Approximate values from a learned model for materials that may not exist

formula & symmetry & method & elastic stiffness constant C44 [GPa] \\
\hline
Ca3P4O13 & P-1 & ML-r2SCAN meta-GGA & 37.6 \\
Ru7AlRb7Cl7F24 & No. 7 & ML-r2SCAN meta-GGA & 14.3 \\
Mn11Zr3Ac9Si16 & No. 38 & ML-r2SCAN meta-GGA & 58.2 \\
Na2CeP2O8 & No. 141 & ML-r2SCAN meta-GGA & 30.5 \\
TaTiInO6 & No. 102 & ML-r2SCAN meta-GGA & 96.8 \\
ZnGePd7PtRh2 & No. 166 & ML-r2SCAN meta-GGA & 51.2 \\
BMg4 & No. 166 & ML-r2SCAN meta-GGA & 24.4 \\
RuPbF6 & No. 2 & ML-r2SCAN meta-GGA & 24.2 \\